ML-r²SCAN gives hexagonal Zr₃Mn₁₂As₂P₄ (101̄0) (space group No. 176) a mean of the two principal surface stresses (tension positive) of 0.54 N/m.